# Predictions of a model fitted to DFT for known or invented materials

Calculations on orthorhombic Na₉Sr₆Bi₂SbO₁₈ [Fddd] with ML-r²SCAN yield an elastic constant (C33) of 131 GPa.

Calculations on monoclinic CoFe₂Sc₂N [C2] with ML-r²SCAN yield a daylight through a 10 nm film of 25.2 %.

With ML-HSE06, we obtain for orthorhombic Li₂SrSnO₄ [Fmm2] a refractive index of 1.78.

With ML-r²SCAN, we obtain for Au4Pd12Ga [Im-3m] a unscreened plasma energy of free electrons of 4.63 eV.